Machine-learning estimates, not calculations

barium sulfate (100) covered by lead(001)
functional: estimated r2SCAN+rVV10
remark: this method failed a lab check: a work of adhesion's change between two substrates
interface separation energy: 0.36 J/m²

tetragonal titanium trialuminide (001) with an orthorhombic Ir2Si(100) overlayer
functional: estimated r2SCAN+rVV10
work of separation per unit area: 5.51 J/m²

Ti-terminated titanium tin carbide (0001) covered by calcium(001)
functional: estimated r2SCAN+rVV10
remark: this method has passed no lab check, and failed one on pairs that react
interface separation energy: 1.98 J/m²

TiAl(101) on WO3(010) (monoclinic tungsten trioxide structure)
functional: estimated r2SCAN+rVV10
remark: this method failed a lab check: a work of adhesion's change between two substrates
interface separation energy: 2.69 J/m²

P63/mmc TiSe(10-10) on Pm-3n Nb3Sn(110)
functional: estimated r2SCAN+rVV10
work of separation per unit area: 2.79 J/m²

cubic TbHg(100) with a CrB-type nickel monoboride (010) overlayer
functional: estimated r2SCAN+rVV10
work of separation per unit area: 3.21 J/m²

Pm-3m YZn(100) on P63/mmc Ta3AlC2(0001)
functional: estimated r2SCAN+rVV10
work of separation per unit area: 3.67 J/m²

orthorhombic scandium digermanide (010) with a tetragonal Ti5Se4(110) overlayer
functional: estimated r2SCAN+rVV10
work of separation per unit area: 1.34 J/m²

tetragonal dimolybdenum boride (101) with an orthorhombic Pd7Se4(010) overlayer
functional: estimated r2SCAN+rVV10
work of separation per unit area: 3.77 J/m²

B1 sodium iodide (110) with a cubic gallium antimonide (110) overlayer
functional: estimated r2SCAN+rVV10
work of separation per unit area: 0.49 J/m²

cubic lithium antimonide (111) with a cubic zinc selenide (111)A overlayer
functional: estimated r2SCAN+rVV10
work of separation per unit area: 0.94 J/m²

L12 ScRh3(111) with a cubic Laves phase PrPt2(111) overlayer
functional: estimated r2SCAN+rVV10
work of separation per unit area: 3.8 J/m²

cubic gallium phosphide (110) with a tetragonal sodium octafluoroprotactinate(V) (110) overlayer
functional: estimated r2SCAN+rVV10
work of separation per unit area: 0.4 J/m²

Fm-3m Ag(100) on C2/m CuNbO3(110)
functional: estimated r2SCAN+rVV10
remark: this method failed a lab check: work of separation
work of separation per unit area: 0.97 J/m²

Pnma LaInO3(100) on Pm-3m CsAu(110)
functional: estimated r2SCAN+rVV10
work of separation per unit area: 0.86 J/m²

I41/amd LuPO4(100) on R-3m Al4C3(0001)
functional: estimated r2SCAN+rVV10
work of separation per unit area: 0.91 J/m²

I4/mmm Bi2O2Te(112) on P-3m1 MgI2(0001)
functional: estimated r2SCAN+rVV10
work of separation per unit area: 0.22 J/m²

Pnma SrV2O6(001) on Fm-3m CdF2(111)
functional: estimated r2SCAN+rVV10
work of separation per unit area: 0.81 J/m²

I4/mmm Pt2Si(100) on Cmcm TiSi2(001)
functional: estimated r2SCAN+rVV10
work of separation per unit area: 2.88 J/m²

tetragonal copper zinc germanium sulfide (001) with a tetragonal V3B2(100) overlayer
functional: estimated r2SCAN+rVV10
remark: this method failed a lab check: work of separation
work of separation per unit area: 3.06 J/m²

Pnma PdGe(111) on P-3m1 MgBr2(0001)
functional: estimated r2SCAN+rVV10
remark: this method failed a lab check: work of separation
work of separation per unit area: 0.42 J/m²

R-3m NaLuS2(0001) on P4/nmm TmOI(001)
functional: estimated r2SCAN+rVV10
work of separation per unit area: 0.32 J/m²

monoclinic aluminum niobate (001) with a tetragonal strontium hydride chloride (001) overlayer
functional: estimated r2SCAN+rVV10
work of separation per unit area: 0.31 J/m²

rhombohedral zinc hexafluorostannate (01-12) with a cubic SrPd2(111) overlayer
functional: estimated r2SCAN+rVV10
remark: this method failed a lab check: work of separation
work of separation per unit area: 2.12 J/m²

orthorhombic K2PtS2(011) with an α-Ti3SiC2(0001) overlayer
functional: estimated r2SCAN+rVV10
remark: this method failed a lab check: work of separation
work of separation per unit area: 2.23 J/m²

I-43d Y2C3(100) on P4/mmm Sr2Nb5O9(001)
functional: estimated r2SCAN+rVV10
work of separation per unit area: 1.87 J/m²

orthorhombic CaTi2O4(001) with a cubic iridium(100) overlayer
functional: estimated r2SCAN+rVV10
work of separation per unit area: 2.76 J/m²

orthorhombic strontium stannate (001) with a tetragonal V3B2(201) overlayer
functional: estimated r2SCAN+rVV10
remark: this method failed a lab check: work of separation
work of separation per unit area: 3.56 J/m²

P2/c MgWO4(010) on I-42d CuGaSe2(101)
functional: estimated r2SCAN+rVV10
work of separation per unit area: 0.39 J/m²

Fm-3m AcH2(110) on P6222 NbGe2(10-10)
functional: estimated r2SCAN+rVV10
work of separation per unit area: 1.58 J/m²

trigonal magnesium iodide (0001) with an orthorhombic scandium monosilicide (111) overlayer
functional: estimated r2SCAN+rVV10
remark: this method failed a lab check: work of separation
work of separation per unit area: 0.26 J/m²

hexagonal tungsten disulfide (0001) with a trigonal Ag2BaS2(10-11) overlayer
functional: estimated r2SCAN+rVV10
work of separation per unit area: 0.45 J/m²